LiBa2ScSi2(010) slab (space group Ibam, orthorhombic); ML-r2SCAN+rVV10; E_vac − EF: 1.80 eV
I4/mmm Pt2Si(100) on F-43m AlP(110); ML-r2SCAN+rVV10 with HSE06 band edges (remark: this method failed a lab check); electron injection barrier: 0.75 eV
Tm3AsCO5F8 (space group P21/c, monoclinic); ML-DFT (r2SCAN); conduction-band effective mass: 1.60 m_e
cubic Mg2Sn(111) deposited on trigonal SrZn2P2(10-11); ML-r2SCAN+rVV10 (remark: this method failed a lab check); work of separation: 0.75 J/m^2
C13H10ClFO3Te2 (space group P-1); ML-hybrid DFT (HSE06); estimated energy band gap: 2.86 eV
Hf2TiNi2(100) slab (space group P4/mbm, tetragonal); ML-DFT (r2SCAN); γ_surf: 2.18 J/m^2
Ga2WN4 (space group Cmcm, orthorhombic); ML-DFT (r2SCAN); estimated energy band gap: 0.95 eV
amorphous As42Te30Se28; ML-r2SCAN+rVV10 (remark: a learned potential made the glass); E-modulus: 17.4 GPa